Compound & Space group & Functional & Predicted absorption threshold measured from the band-gap energy [eV] \\
\hline
IrGa$_2$Zr$_4$BaO$_{16}$ & R3 & ML-r2SCAN shifted to the HSE06 gap & 0.039 \\
VK$_6$Br$_8$ & Fm-3m & ML-r2SCAN+U+rVV10 shifted to the HSE06 gap & 1.354 \\
InYF$_6$ & Fm-3m & ML-r2SCAN shifted to the HSE06 gap & 0.522 \\
Mn$_3$Rb$_2$Br$_8$ & C2/c & ML-r2SCAN+U+rVV10 shifted to the HSE06 gap & 0.298 \\